Output of a DFT surrogate (not simulated directly).

[ML-r²SCAN+rVV10 with HSE06 band edges] cubic Gd2O3(110)/tetragonal Ca4As2O(001) interface (remark: 4f levels left out): VBO (Gd2O3 relative to Ca4As2O) = -3.4 eV
[an ML model of the study of adsorption in HSE06+D4 (starting from r²SCAN+rVV10's structures)] Nb5IrPt4 (P4/mmm), (100) surface: ΔE_H* (HSE06+D4) = -1.0 eV
[ML-r2SCAN meta-GGA] rhombohedral LaHf2B6 (R-3m, rhombohedral): bulk elastic modulus = 202 GPa
[ML-r²SCAN+rVV10 with HSE06 band edges] Sb2O3(100) with a Pd(001) overlayer: n-type Schottky barrier height = 1.6 eV
[ML-r²SCAN+rVV10] cubic Au(100)/orthorhombic CaZrO3(100) interface (remark: this method failed a lab check): interfacial work of separation = 1.0 J/m2
[ML-r²SCAN+U] monoclinic ZnMnTeO6 (Pm, monoclinic), at 300 K: lattice contribution to thermal conductivity in the isotopically pure limit = 9 W/(m·K)
[an ML model of the study of adsorption in HSE06 (starting from r²SCAN+rVV10's structures)] trigonal Ra3CaSn2O6(0001) (P-3m1, trigonal): HSE06 adsorption energy of S = -0.5 eV
[an ML model of the study of a defect (r²SCAN, against HSE06's band edges)] rhombohedral LiTaO3 (lithium metatantalate) (R3c, rhombohedral), Ni on the Ta site (Ni_Ta) (remark: further charges may be stable): formation energy of the defect with the Fermi level at mid-gap, under growth conditions that favour it = 1.5 eV
[ML-r²SCAN+rVV10] a-Sn0.57Ge0.18Si0.16Zn0.09O1.91 (remark: a learned potential made the glass): formation energy E_f = -1.9 eV atom⁻¹
[ML-r2SCAN meta-GGA] orthorhombic Nb14RhZn (Cmmm, orthorhombic): bulk elastic modulus = 178 GPa
[an ML model of the study of adsorption in HSE06+D4 (starting from r²SCAN's structures)] rhombohedral In2Ir3Sn(0001) (R-3m, rhombohedral): ΔE_H* (HSE06+D4) = -0.9 eV
[ML-r²SCAN+rVV10] trigonal Sr3TeSe2 (P-3m1, trigonal), at 300 K: lattice contribution to thermal conductivity in the isotopically pure limit = 7 W/(m·K)
[ML-r2SCAN meta-GGA] Am6MgPd2W3O18 (I4/mmm): formation energy per atom = -2.7 eV atom⁻¹
[ML-r²SCAN+rVV10] rhombohedral KSrSb (R3m, rhombohedral): estimated band-gap energy = 1.5 eV
[ML-r²SCAN+rVV10] PdBi2/1L MoTe2: ideal work of separation (unrelaxed) = 0.3 J/m2
[ML-r²SCAN+rVV10] orthorhombic PtGe2(010)/monoclinic SrAl4O7(110) interface (remark: this method failed a lab check): interfacial work of separation = 1.4 J/m2
[ML-r2SCAN meta-GGA] monoclinic K2SiSe3 (C2/m, monoclinic): r2SCAN electronic dielectric constant = 3.8
[ML-r²SCAN+rVV10] a-Sn0.22Ge0.17Te0.61 (remark: a learned potential made the glass): E-modulus = 24 GPa
[ML-r2SCAN meta-GGA] Ag2Au5Mg4 (P-1): formation energy per atom = -0.4 eV atom⁻¹
[ML-r2SCAN meta-GGA] Ba2Ni3Ge4Pt3 (P6/mmm), (10-10) surface: workfunction = 2.9 eV
[ML-r2SCAN meta-GGA] film of TaC on 3C-SiC(110): interface energy E_int = 2.7 J/m2
[ML-r²SCAN+rVV10] a-Ge0.13As0.2Te0.67 (remark: a learned potential made the glass): formation energy E_f = 0.1 eV atom⁻¹
[ML-r2SCAN meta-GGA] orthorhombic Pt6Ga5Sn (Cmmm, orthorhombic): estimated band-gap energy = 0.0 eV
[ML-HSE06, on the structure from r²SCAN+U] trigonal Ba3Fe3SbSi2O14 (P321, trigonal): ε∞ = 3.4
[ML-r2SCAN meta-GGA] W3Si/amorphous HfO2 interface (remark: a learned potential made the glass; this method failed a lab check): gate electrode EWF = 4.0 eV
[ML-r2SCAN meta-GGA] Ba3Sn2TiO9 (P-3m1) (remark: without LO-TO splitting): ω_max(Γ) = 760 cm⁻¹
[ML-r2SCAN meta-GGA] orthorhombic Sr3CrO6 (Cmc2_1, orthorhombic): εs = 11
[ML-r2SCAN meta-GGA] a-Zr0.15Ge0.18N0.35H0.32 (mass density 2.419 g cm⁻³) (remark: a learned potential made the glass): static dielectric constant ε0 = 13
[ML-r2SCAN meta-GGA] Ba3PdGe3 (Cmcm): formation energy per atom = -0.7 eV atom⁻¹
[ML-r²SCAN+rVV10] a-Ga0.1Si0.34Sb0.38Se0.18 (remark: a learned potential made the glass): ρ = 4.8 g/cm3
[ML-r²SCAN+rVV10 with HSE06 band edges] Cd(0001) on ZrO2(001) (baddeleyite structure): n-type Schottky barrier height = 0.9 eV
[ML-HSE06 + SOC] AlSb/MgTe on AlSb(001) (remark: this method failed a lab check): CBO (MgTe relative to AlSb) = 0.2 eV